# A fitted model's guesses for known or invented materials (not first-principles results)

crystal & space group & method & remark & result \\
\hline
Cs2Au3Zn5(021) surface & #72 & ML-r²SCAN & - & γ_surf 0.43 J m⁻² \\
Mg2LaCu2TaO8 & #149 & ML-r²SCAN & - & hole effective mass 3.4 m₀ \\
Ni12Al3Si & P4/mmm & ML-r²SCAN & - & bare plasma frequency ωpl 3.25 eV \\
Y8Al7C49(10-1) surface & #12 & ML-r²SCAN & - & γ_surf 0.94 J m⁻² \\
ZrFeAl3 & #62 & ML-r²SCAN & - & bare plasma frequency ωpl 2.31 eV \\
HgSnSe & #160 & ML-r2SCAN+rVV10 & - & E_f -0.21 eV per atom \\
amorphous 28.2B2O3-56.4SiO2-6La2O3-9.4HfO2 (mol%) & - & ML-r2SCAN+rVV10 & a learned potential made the glass & elastic modulus 51.1 GPa \\
Hf5Si3/Si(100), with segregated Ge & - & ML-r²SCAN & - & interface energy 1.02 J m⁻² \\